# Surrogate-model predictions

[ML-r2SCAN+rVV10] amorphous B52Zn48 oxynitride with 62% N (remark: a learned potential made the glass): Young modulus = 97 GPa
[ML-r2SCAN] ZnGa metallic glass (atomic ratio Zn:Ga = 71:29) (remark: a learned potential made the glass; the modulus is about 15% above a fully relaxed glass's): Young modulus = 61 GPa